crystal; symmetry; system; functional; work function φ [eV]
GaIrFeZr; I-4, No. 82; (211) surface; ML-r2SCAN; 3.9
TaHfN₂; P6₃/mmc, No. 194; (10-10) surface; ML-r2SCAN; 3.5
CrMg₄Tl; C2/m, No. 12; (201) surface; ML-r2SCAN; 3.6
Sn3Se4; P63/m; (11-20) surface; ML-r2SCAN; 4.9
Cu₃Au₄; I4/mmm, No. 139; (105) surface; ML-r2SCAN; 5.0
Pd₉SiP₈; R-3, No. 148; (0001) surface; ML-r2SCAN; 5.1
Bi₂Pt₂Sr; P2₁/m, No. 11; (201) surface; ML-r²SCAN+rVV10; 3.8
ZnCu₂Ba; Pmmn, No. 59; (021) surface; ML-r2SCAN; 2.9
Fe₃Al₃₆Sc₈Y; P-31m, No. 162; (10-11) surface; ML-r2SCAN; 4.1
Y6InP2Te3; C2/m; (10-1) surface; ML-r²SCAN+rVV10; 3.4
L12 Pt₃Er; -; (221) surface; ML-r2SCAN; 4.3
LaCoN; P42/mmc; (100) surface; ML-r2SCAN; 2.5
Zr₇La₈SrN₁₆; P-1, No. 2; (021) surface; ML-r2SCAN; 1.5
Ta4Ga2N; Pbam; (110) surface; ML-r2SCAN; 4.1
LiPt2Al; I4/mmm; (111) surface; ML-r2SCAN; 4.0
Ta; Im-3m; (100) surface; ML-r2SCAN; 3.7